All values below are estimates from a machine-learned model of what the named method would give, not calculations or measurements. Some random noise has been added.

Within the estimated HSE06 approximation, the binding energy (neutral defects, positive means attraction) for the Ta_i–Pd_i center in cubic scandium sesquioxide takes the value about 1.57 eV.
If you need the interface segregation energy for a single Co interstitial at the junction of B₀.₉Hf₀.₁O₁.₅₅ and Si (001) (remark: an idealized interface; a learned potential made the glass), estimated r2SCAN gives -0.5 eV.
System: an extra Al atom between lattice sites at the Zr₀.₉Y₀.₁O₁.₉₅/Si (001) interface (remark: an idealized interface; a learned potential made the glass); functional: estimated r2SCAN; interfacial segregation energy (energy at the preferred interface site, taking the semiconductor interior as zero): -4.1 eV.
In estimated HSE06, the pair binding energy for neutral pair from neutral constituents (> 0 is attractive) associated with the In_Si-Na_Si associate in silicon-I is 1.3 eV.
Method: estimated HSE06; property: binding energy (positive if they attract) (between neutral defects); structure: an interstitial Nb atom paired with N replacing O in rhombohedral LaAlO3 (R-3c); value: 4.4 eV.
Within estimated r2SCAN+rVV10, the work of adhesion (energy per area to part the interface into relaxed surfaces, leaving the impurity where the energy is lower) for the Na (110)/LaAlO₃ (112̄0) (rhombohedral perovskite type) interface with 6.2e14 atoms/cm² of Ti (remark: this method failed a lab check: a work of adhesion's change between two substrates) comes to 0.7 J m⁻².
When an interstitial H atom at the SiGe (110) face beneath a layer of AuGa (remark: an idealized interface) is treated with estimated r2SCAN, the segregation energy (best interface site versus semiconductor bulk, negative values favour pile-up) is -1.63 eV.
